Output of a DFT surrogate for materials that may not exist (not simulated directly).

tetragonal Ag5Co2Si (space group P4/mmm, #123) | ML-r2SCAN meta-GGA | magnetization: 0.000 T